Machine-learning estimates, not calculations

3C-SiC, complex of Ge substituting for Si and interstitial H
functional: ML-HSE06
binding energy, neutral complex from neutral partners: 0.13 eV

monoclinic HfO2 [P21/c], substitutional Se on the O sublattice paired with a vacancy on the Hf site
functional: ML-predicted HSE06
fixed-charge binding energy (q = -2): 4.68 eV